ML-r2SCANh predicts that monoclinic La3Co5O12 in Pm has an electronic dielectric constant of 6.19.
ML-r2SCAN+rVV10 predicts that glassy titanium aluminum oxide (Al/(Ti+Al) = 0.2) (remark: a learned potential made the glass) has a Young's modulus E of 131 GPa.
ML-r2SCAN+U and HSE06 predicts that orthorhombic Ca2MnO3 in Immm has a static dielectric constant of 20.8.
ML-hybrid DFT (HSE06) predicts that glassy Si-Al-Sr-O-N (cation ratio Si:Al:Sr = 58:30:12, N/(N+O) = 0.37) (remark: a learned potential made the glass) has an estimated E_g including tail states of 4.37 eV.
ML-hybrid DFT (HSE06) predicts that glassy LaSiTiOx (La:Si:Ti = 56:36:8) (remark: a learned potential made the glass) has an estimated E_g including tail states of 5.15 eV.
ML-DFT (r2SCAN) predicts that a HfCo/a-HfSiO4 stack (remark: a learned potential made the glass) has an ideal work of separation with unrelaxed surfaces of 2.51 J/m².
ML-DFT (r2SCAN) predicts that rhombohedral Hf2Mg5MnFe3Rh2 in R-3m has a bulk elastic modulus of 95 GPa.
ML-DFT (r2SCAN) predicts that tetragonal Y2Mg10CuSi in P4/nmm has a shear modulus of elasticity of 25.7 GPa.